Estimates from a network trained on simulations for known or invented materials.

When BaSrTiSiO6 (P4/nmm) is calculated with ML-r2SCAN+rVV10, the modulus of elasticity is 318 GPa. When Hf4Rh3Sc9SiY3 (Pmmm) is calculated with ML-r2SCAN, the modulus of elasticity is 97 GPa. When LuB3O6 (R-3) is calculated with ML-r2SCAN, the modulus of elasticity is 99 GPa. When GdITe (C2/m) is calculated with ML-r2SCAN+rVV10, the modulus of elasticity is 25.2 GPa.